Estimated by a model fitted to DFT

rutile SnO2 [P42/mnm], Fe on Sn's site next to a vacancy of O / ML-predicted HSE (remark: shallow levels aren't counted) / charge-state transition level (2+/3+) referenced to the VBM 0.09 eV
gallium monophosphide (GaP), defect pair of tantalum replacing gallium and lanthanum replacing gallium / ML-estimated HSE (remark: shallow levels aren't counted) / charge-state transition level (+/2+) referenced to the VBM 0.86 eV
aluminium nitride (AlN), defect pair of interstitial hydrogen and a nitrogen-on-aluminum antisite defect / estimated HSE (remark: shallow levels aren't counted) / charge-state transition level (3-/2-) referenced to the VBM 4.5 eV
α-quartz SiO2 [P3221], As on Si's site next to interstitial Cu / ML-HSE (remark: shallow levels aren't counted) / charge-state transition level (0/+) referenced to the VBM 3.1 eV
4H-carborundum, defect pair of indium replacing carbon and chlorine replacing carbon / surrogate HSE (remark: shallow levels aren't counted) / charge-state transition level (2-/-) referenced to the VBM 3.12 eV
zinc-blende AlAs [F-43m], C on As's site next to interstitial Fe / estimated HSE (remark: shallow levels aren't counted) / charge-state transition level (0/+) referenced to the VBM 0.64 eV
ferroelectric orthorhombic hafnium dioxide, defect pair of interstitial manganese and zirconium replacing hafnium / surrogate HSE (remark: shallow levels aren't counted) / charge-state transition level (3+/4+) referenced to the VBM 1.49 eV
zinc monoxide (ZnO), defect pair of interstitial cobalt and iron replacing zinc / ML-estimated HSE (remark: shallow levels aren't counted) / charge-state transition level (2+/3+) referenced to the VBM 0.73 eV
zinc-blende SiGe [F-43m], Au on Ge's site next to B on Ge's site, an ordered alloy / estimated HSE (remark: shallow levels aren't counted) / charge-state transition level (0/+) referenced to the VBM 0.02 eV
β-trisilicon tetranitride, defect pair of interstitial carbon and aluminum replacing silicon / ML-HSE (remark: shallow levels aren't counted) / charge-state transition level (3-/2-) referenced to the VBM 4.51 eV
gallium mononitride (GaN), defect pair of interstitial nitrogen and tin replacing gallium / estimated HSE (remark: shallow levels aren't counted) / charge-state transition level (+/2+) referenced to the VBM 1.15 eV
InGaZnO4 [P2/m], Nb on Ga's site next to W on Ga's site, an ordered alloy / ML-estimated HSE (remark: shallow levels aren't counted) / charge-state transition level (3+/4+) referenced to the VBM 1.95 eV
β-gallia, defect pair of molybdenum replacing gallium and molybdenum replacing gallium / ML-HSE (remark: shallow levels aren't counted) / charge-state transition level (+/2+) referenced to the VBM 2.72 eV
gallium monoarsenide (GaAs), defect pair of interstitial manganese and aluminum replacing gallium / ML-HSE (remark: shallow levels aren't counted) / charge-state transition level (+/2+) referenced to the VBM 0.32 eV
monoclinic ordered Hf₀.₅Zr₀.₅O₂ [Pc], defect pair of interstitial iron and a vacant zirconium site, modeled as an ordered alloy / ML-estimated HSE (remark: shallow levels aren't counted) / charge-state transition level (0/+) referenced to the VBM 1.51 eV
indium monophosphide (InP), defect pair of lithium replacing indium and aluminum replacing indium / ML-estimated HSE (remark: shallow levels aren't counted) / acceptor ionization energy (-/0) 0.17 eV
monoclinic zirconium oxide [P2₁/c], defect pair of tungsten replacing zirconium and barium replacing zirconium / surrogate HSE (remark: shallow levels aren't counted) / acceptor ionization energy (-/0) 3.44 eV
hafnon (hafnium(IV) silicate), defect pair of titanium replacing hafnium and tellurium replacing oxygen / ML-HSE (remark: shallow levels aren't counted) / charge-state transition level (0/2+) referenced to the VBM 1.9 eV
zinc monoselenide (ZnSe), defect pair of carbon replacing selenium and arsenic replacing zinc / surrogate HSE (remark: shallow levels aren't counted) / acceptor ionization energy (-/0) 0.75 eV
zircon (ZrSiO₄), defect pair of hafnium replacing zirconium and calcium replacing zirconium / ML-estimated HSE (remark: shallow levels aren't counted) / charge-state transition level (2-/0) referenced to the VBM 0.95 eV
diamond cubic Si [Fd-3m], interstitial Co next to interstitial Co / ML-predicted HSE (remark: shallow levels aren't counted) / charge-state transition level (+/2+) referenced to the VBM 0.64 eV
alpha-SnO [P4/nmm], As on O's site next to N on O's site / ML-predicted HSE (remark: shallow levels aren't counted) / acceptor ionization energy (-/0) 0.33 eV
c-boron monoarsenide, defect pair of interstitial beryllium and fluorine replacing arsenic / estimated HSE (remark: shallow levels aren't counted) / charge-state transition level (2-/-) referenced to the VBM 1.69 eV
germanium (Ge), defect pair of interstitial vanadium and interstitial oxygen / ML-predicted HSE (remark: shallow levels aren't counted) / charge-state transition level (+/2+) referenced to the VBM 0.11 eV